Estimates from a network trained on simulations:

When HfNbTa2 [P4/mmm] is calculated with ML-r2SCAN, the interband ε2 (1 eV) is 26.6. We ran ML-r2SCAN on MnTa2V [P4/mmm] and found that its permittivity at 633 nm (ε2) is 24.6. We ran ML-r2SCAN on AlGaB2Pd12Au [F-43m] and found that its interband ε2 (1 eV) is 37.9. When Ca3ScAlSb4 [R3c] is calculated with ML-r2SCAN, the volume is 29.7 Å³/atom.